AuGeAs (C2) by ML-r2SCAN shifted to the HSE06 gap -> refractive index extrapolated to infinite wavelength 4.8
NaAgZrS3 (P2_1/m) by ML-r2SCAN shifted to the HSE06 gap -> refractive index extrapolated to infinite wavelength 2.6